Estimates, from a fitted model

For each compound: ML-estimated volume per atom [Å³]; ML-estimated thermal conductivity [W m⁻¹ K⁻¹]; ML-estimated melting temperature [kelvins]
LuAlGa4 18.4 24.0 971
SrAgSn3O8 12.8 2.61 1674
CrAl6H16 9.1 4.57 776
B3.2Co0.8H9I2Si 14.1 1.57 506
RbHoF4 16.9 2.21 1275
LiNbTeO5 13.2 1.48 1191
LuCo2Os3 15.1 10.5 2043
GaCu (space group Pm-3m) 14.0 71 741